hexagonal GaN(11-20) with an In2O3(100) overlayer, coincidence cell 3; ML-r2SCAN+rVV10 with HSE06 band edges; valence offset (film less substrate): -1.09 eV
Zr(0001) coating on V-terminated V2AlC(0001) (211 MAX structure); ML-r2SCAN+rVV10 (remark: this method failed a lab check); work of separation: 4.33 J/m²